# Output of a DFT surrogate for real and hypothetical materials

ML-r2SCAN run on triclinic Li8Sr3Ca3Si4N12 in P1 finished: conduction-band effective mass = 0.88 m0
ML-r2SCAN run on triclinic Ba14Nb6O29 in P1 finished: conduction-band effective mass = 2.72 m0
ML-r2SCAN+rVV10 run on NaAl2GeAs in P3m1 finished: conduction-band effective mass = 0.30 m0
ML-r2SCAN+rVV10 run on alpha-dibismuth trimolybdenum dodecaoxide finished: conduction-band effective mass = 2.8 m0
ML-r2SCAN+rVV10 run on C15H14BrNO2 in P-1 finished: conduction-band effective mass = 6.7 m0
ML-r2SCAN+U+rVV10 run on Cs2VBr4Cl2 in Fmmm finished: conduction-band effective mass = 3.2 m0
ML-r2SCAN run on monoclinic YAg3PdO4 in C2/c finished: conduction-band effective mass = 1.02 m0
ML-r2SCAN run on trigonal Hg3O2(WO4) in P31 finished: conduction-band effective mass = 0.60 m0
ML-r2SCAN+rVV10 run on triclinic N26H37ClO6SSi in P1 finished: conduction-band effective mass = 2.58 m0
ML-r2SCAN run on PbFe2S4 in I4/m finished: conduction-band effective mass = 2.60 m0
ML-r2SCAN run on orthorhombic KEuW2O8 in Pbcn finished: conduction-band effective mass = 25.2 m0
ML-r2SCAN+U run on KSrCrF6 in Imma finished: conduction-band effective mass = 2.40 m0
ML-r2SCAN run on Th2Cu(CrO4)2 in C2/m finished: conduction-band effective mass = 5.1 m0
ML-r2SCAN+rVV10 run on Sb4Se3S2O in R-3m finished: conduction-band effective mass = 0.237 m0
ML-r2SCAN+U run on monoclinic Ti3V3CuPt2O16 in Cm finished: conduction-band effective mass = 4.3 m0
ML-r2SCAN run on monoclinic Ag3As11 in Cm finished: conduction-band effective mass = 0.223 m0